Calculated results with some random noise added

With approximate HSE06, we obtain for the first-neighbour pair formed by Te at a site normally held by As and one Be atom in place of a host Ga atom in zinc-blende GaAs a charge-neutral pair binding energy of 1.33 eV.

Calculations on a fluorine atom occupying a nitrogen site beside a fluorine atom occupying a nitrogen site in wurtzite GaN with approximate HSE06 yield a pair binding energy (F_N(0) + F_N(0) → F_N–F_N(0)) of 1.43 eV.

Calculations on sulfur on the oxygen site paired with an oxygen atom at an interstitial site in α-quartz SiO2 with approximate HSE06 yield a binding energy for S_O(+1) + O_i(0) → S_O–O_i(+1) of 3.41 eV.

With approximate r2SCAN, we obtain for Al on interstitial sites [+1] in Si (Fd-3m) (diamond-cubic) an activation energy for migration (at least along [1 0 -1]) of 1.5 eV.

Calculations on a complex of a F_O substitution and P on the Ge site in quartz-type GeO2 with approximate HSE06 (remark: F_O–P_Ge(0) has rearranged away from the named sites) yield a binding energy of the neutral pair of 2.65 eV.

Calculations on the Al_C-Si_C complex in C (Fd-3m) with approximate HSE06 yield an energy of the +1/0 transition above the valence band top of 2.28 eV.

Calculations on interstitially diffusing Sb in charge state +1 in Si2N2O (orthorhombic) with approximate r2SCAN yield a migration barrier (along [0 0 1]) of 1.52 eV.

With approximate HSE06, we obtain for the nearest-neighbour configuration of the Ga-on-In substitution and a single In vacancy in bixbyite In2O3 a binding energy with pair and constituents neutral of 0.14 eV.

Calculations on a vacancy on the Hf sublattice paired with Ti substituting for Hf at nearest-neighbour distance in monoclinic HfO2 with approximate HSE06 (remark: the host may rearrange around Ti_Hf–v_Hf(0); Ti_Hf–v_Hf can rearrange into a lower defect; the host may rearrange around v_Hf(0)) yield a binding energy of the pair in charge state 0 of 0.53 eV.

With approximate r2SCAN, we obtain for the -3 state of the Sc_Y-V_Y pair in Y2O3 (bixbyite) a hopping barrier for long-range diffusion (in all three dimensions) of 2.37 eV.

With approximate HSE06, we obtain for Br_i with charge -1 in zinc-blende ZnS a migration barrier (in all three dimensions) of 0.23 eV.

With approximate r2SCAN, we obtain for vacancy-mediated In_W (V_W partner) in W (Im-3m) (bcc) a long-range migration barrier (in all three dimensions) of 2.85 eV.

Calculations on Be substituting Sc and migrating via a Sc vacancy in charge state -4 in bixbyite Sc2O3 with approximate r2SCAN (remark: The guest and the vacancy have formal charges of one sign, so they may repel, and be kept together only by the definition) yield a migration barrier (in all three dimensions) of 2.14 eV.

Calculations on the nearest-neighbour pair of one F atom in place of a host O atom and C occupying one O site in m-ZrO2 with approximate HSE06 yield a thermodynamic charge transition level (+5/-1) from the valence band of 2.79 eV.

Calculations on Cl on C's site in 4H-SiC with approximate HSE06 yield a ε(+3/+2) − E_V of 2.01 eV.

With approximate HSE06, we obtain for substitutional C on the Al site adjacent to Cl on the O sublattice in α-Al2O3 (remark: C_Al–Cl_O(-2) can rearrange into a lower defect; C_Al–Cl_O(-2) has rearranged away from the named sites; C_Al–Cl_O can rearrange into a lower defect; the host may rearrange around C_Al(-3)) a binding energy associated with C_Al(-3) + Cl_O(+1) → C_Al–Cl_O(-2) of 3.57 eV.

Calculations on a nearest-neighbor pair of a Si_Ga substitution and nitrogen at an oxygen site in crystalline InGaZnO4, with Ga and Zn ordered in rows with approximate HSE06 yield a charge transition level (+3/+2) below the conduction band minimum of 1.57 eV.

With approximate HSE06, we obtain for a single C atom replacing N adjacent to O at a site normally held by N in cubic BN (remark: at or just beyond a band edge in HSE06) a transition level for 0/-2 relative to the VBM of 6.01 eV.

Calculations on interstitial vanadium diffusion in β-trisilicon tetranitride (charge state +2, unpaired electrons: 3) with approximate r²SCAN yield a migration energy (E_m) parallel to [0 0 1] of 1.42 eV.

Calculations on Cr(i)(+3) in SnO2 (rutile, unpaired electrons: 3) with approximate HSE06 (remark: By the program's test, r2SCAN's top is a crossing of two electronic states, and not a smooth saddle) yield an activation energy for migration (along [0 0 1]) of 1.88 eV.

With approximate HSE06, we obtain for the nearest-neighbour pair of an empty W lattice site and a single C atom replacing S in 2H-WS2 (P63/mmc) a binding energy of the 0 complex of 1.51 eV.

With approximate HSE06, we obtain for a single Mg atom replacing Ga and an empty P lattice site side by side in zinc-blende GaP a transition level below conduction band (-1/-2) of 0.4 eV.

With approximate HSE06, we obtain for the La_Zr-Y_Zr complex in zircon, ZrSiO4 a binding energy (positive if they attract) (between neutral defects) of 0.31 eV.

Calculations on B on the Al site paired with a Al vacancy carrying total charge -3 in AlN (P63mc) (wurtzite) with approximate r2SCAN yield a kinetic barrier to long-range diffusion (within the (0 0 1) plane) of 2.25 eV.

Calculations on the +2 state of Hf_i in fluorite CaF2 (unpaired electrons: 2) with approximate HSE06 yield a migration barrier (in all three dimensions) of 2.27 eV.

Calculations on interstitial Sb diffusion in InGaAs2 (P-4m2) (ordered zinc-blende, charge +1) with approximate r2SCAN (remark: The search reached its limit of time before it had tried every likely hop, so a lower path is likelier than usual) yield a long-range migration barrier (along [1 0 0]) of 1.08 eV.

With approximate HSE06, we obtain for W occupying one Hf site immediately neighbouring a single O interstitial in HfZrO4 (Pc) (an ordered alloy) (remark: W_Hf–O_i(-5) may not be converged; some electrons of W_Hf–O_i(-5) may be the host's own; W_Hf–O_i(-6) may not be converged; some electrons of W_Hf–O_i(-6) may be the host's own) a transition level above valence band (-5/-6) of 5.39 eV.

Calculations on the K interstitial with charge +1 in WSe2 (bulk 2H) with approximate r2SCAN (remark: r2SCAN's barrier changed by -0.31 eV from the smaller supercell to the larger, so it may not be converged in the cell's size) yield a migration barrier (within the (0 0 1) plane) of 1.44 eV.

Calculations on the N_O-N_O complex in hafnon, HfSiO4 with approximate HSE06 yield a transition level above valence band (0/-2) of 3.39 eV.

With approximate HSE06, we obtain for a complex of interstitial F and the Bi_Ge substitutional defect at nearest-neighbour separation in diamond-cubic Ge (Fd-3m) a binding energy with the Fermi level at the valence band's top of 0.23 eV.